Output of a DFT surrogate for materials that may not exist (not simulated directly).

- CoY3C4 [Pm-3m], (100) surface: ML-RPBE RPBE-calculated hydrogen adsorption energy ΔE_H* -0.69 eV
- MnRhPd14 [Amm2, no. 38], (001) slab: an ML model of the study of adsorption in HSE06 (starting from r²SCAN's structures) CO adsorption energy (HSE06) -1.96 eV
- Ta5C3 [R-3m, no. 166], (11-23) slab: ML-RPBE RPBE adsorption energy of CO -2.71 eV
- AgBiS2 [P6_3mc, no. 186], (10-10) slab: an ML model of the study of adsorption in HSE06 (starting from r²SCAN's structures) CH3 adsorption energy (HSE06) 1.27 eV
- NdCo3O4 [Pm-3n], (321) surface: ML-RPBE RPBE adsorption energy of CO -1.31 eV
- MgRhGa2 [Fm-3m, no. 225], (110) slab: ML-RPBE RPBE-calculated oxygen adsorption energy ΔE_O* -0.47 eV
- Co2AlSn [Fm-3m, no. 225], (111) slab: ML-r2SCAN O adsorption energy (r2SCAN) -0.77 eV
- KCaCdAlS4 [Pc], (010) surface: an ML model of the study of adsorption in HSE06 (starting from r²SCAN's structures) HSE06-calculated hydrogen adsorption energy ΔE_H 1.60 eV
- TiIr3Mg2 [P-3m1, no. 164], (11-20) slab: an ML model of the study of adsorption in HSE06 (starting from r²SCAN's structures) HSE06-calculated oxygen adsorption energy ΔE_O -0.98 eV
- BaCu2Ga [R-3m, no. 166], (0001) slab: ML-r2SCAN F adsorption energy (r2SCAN) -3.13 eV
- PdMn3 [R-3m, no. 166], (0001) slab: ML-r2SCAN H adsorption energy (r2SCAN) -0.55 eV
- HfTi8Ga2Co7Bi [C2, no. 5], (010) slab: ML-RPBE RPBE-calculated nitrogen adsorption energy ΔE_N* -2.06 eV
- La3GaCo2O9 [Pnma, no. 62], (100) slab: ML-RPBE RPBE-calculated hydrogen adsorption energy ΔE_H* -1.20 eV
- Bi4SnTe7 [P-3m1, no. 164], (10-12) slab: ML-RPBE RPBE-calculated nitrogen adsorption energy ΔE_N* 1.87 eV
- In2Ge [P6_3/mmc, no. 194], (11-22) slab: ML-RPBE RPBE-calculated carbon adsorption energy ΔE_C* 4.07 eV
- Nb5N2 [C222_1, no. 20], (010) slab: ML-r2SCAN H adsorption energy (r2SCAN) -1.09 eV